Ca₃Sb₇Ge₄ (C2/m) was studied in ML-r²SCAN, where its interband imaginary permittivity ε″ at 3 eV equals 18.5.